To the reader: each result here is what a machine-learned model estimates the named functional would give, not a calculation or measurement. Some random noise has been added.

As for CaF2 containing Nb occupying one Ca site and a single F interstitial as nearest neighbours, the defect-pair binding energy (all species neutral, positive for attraction) with estimated HSE06 comes out at 7.7 eV.
Note that the estimated HSE06 binding energy (separated minus paired, all defects neutral) for Au at a site normally held by Ga immediately neighbouring Co occupying one In site in InGaAs2 (P-4m2) is about -0.03 eV.
At the estimated HSE06 level, the binding energy (cost of moving the two defects far apart, all species neutral) for a single O interstitial directly beside an extra Pd atom between lattice sites in bulk 2H-WS2 is 0.8 eV.
Estimated HSE06 predicts the binding energy (drop in energy from two distant neutral defects to one neutral pair) for Mn on the C sublattice directly beside Zr occupying one C site in diamond to be about 2.5 eV.
At the estimated HSE06 level, the pair binding energy for As at a site normally held by O directly beside the Cr_i defect in CeO2 (remark: all defects neutral) is 2.1 eV.
For a system consisting of α-Al2O3 containing Se on the O sublattice and one Zn atom in an interstitial position as nearest neighbours, the estimated HSE06 neutral binding energy (referenced to the two isolated neutral defects, positive if pairing is favoured) is about -0.4 eV.
The estimated HSE06 data give the binding energy (cost of moving the two defects far apart, all species neutral) for a single Bi atom replacing O and one P atom in place of a host O atom on neighbouring sites in monoclinic ZrO2 as 1.9 eV.
Q: What is the estimated HSE06 binding energy for the S_Se substitutional defect as a nearest neighbour of Ni on the Mo sublattice in monolayer MoSe2 (remark: all defects neutral)? A: -0.08 eV.
What does estimated HSE06 give for the pair binding energy (neutral charge states, negative if unbound) of Nb substituting for B as a nearest neighbour of the F interstitial in bulk hexagonal BN? 4.6 eV.
